However they are worded, all statements below give machine-learned estimates of the named method's results, not calculations or measurements. Some random noise has been added.

System: the nearest-neighbour pair of one Cl atom in place of a host O atom and the Pd_i defect in Y2O3 (Ia-3); functional: surrogate HSE06; binding energy (neutral pair relative to its separate neutral parts, positive if bound): about 0.8 eV.
The surrogate r2SCAN result for the work of separation (relaxed separated slabs minus the joined interface, per unit area, with the impurity on its preferred side) of HfC(001) (rock salt structure) covered first with 7.5 atoms/nm² of Cr and then with Ti(0001) (remark: not checked against measurements) is 4.1 J/m².
Property: binding energy (cost of moving the two defects far apart, all species neutral); system: the Ti interstitial as a nearest neighbour of substitutional H in germanium; surrogate HSE06 value: 2.3 eV.
If surrogate r2SCAN is used for Zr(0001) deposited over an amount of S equivalent to 1.13 ML on Sc2O3(110) (bixbyite structure) (remark: not checked against measurements), the resulting film-substrate work of separation (including relaxation, with the impurity remaining on the surface where it is more stable) is 0.6 J/m².
Evaluating the bulk-to-interface transfer energy (dopant energy at the best interface site minus that in the semiconductor) for an interface between LaCu2 and Si(001) containing substitutional In (remark: an idealized interface) with surrogate r2SCAN gives about -1.7 eV.
The surrogate r2SCAN functional places the film-substrate work of separation (including relaxation, with the impurity remaining on the surface where it is more stable) for the interface between Ir(001) and β-gallia-type Al2O3(100) containing O at an areal density of 10.7 nm^-2 (remark: not checked against measurements) at 0.20 J/m².
The pair dissociation energy (energy needed to split the neutral pair into isolated neutral defects) for Na at an interstitial site in the first coordination shell of a vacancy on the Mo sublattice in bulk 2H-MoS2, according to surrogate HSE06, is 1.9 eV.
Turning to the Bi_Si substitutional defect immediately neighbouring Cr occupying one Si site in SiGe, ordered as zinc blende (the real alloy is random) (remark: all defects neutral), the surrogate HSE06 pairwise binding energy amounts to 1.8 eV.
For the O_i defect at the buried interface of NiSi-covered Ge(001) (remark: an idealized interface), we find the surrogate r2SCAN dopant segregation energy to be -0.2 eV.
Note that the surrogate r2SCAN+rVV10 impurity-modified work of separation for NiAl(110) bonded to WSi-ended W5Si3-type W5Si3(110) with 8.2 atoms/nm² of Mn in between (remark: this method has passed no lab check, and failed one on pairs that react) is 3.7 J/m2.
Within the surrogate HSE06 approximation, the defect-defect binding energy for the Bi_O substitutional defect with a single H interstitial as its nearest neighbour in HfZrO4 (Pc) (remark: all defects neutral) takes the value about 2.6 eV.
If you need the pair stabilization energy (energy saved by combining two neutral defects into a neutral complex) for substitutional vanadium on the Ga site and an empty In lattice site on neighbouring sites in crystalline InGaZnO4, with Ga and Zn ordered in rows, surrogate HSE06 gives 3.98 eV.
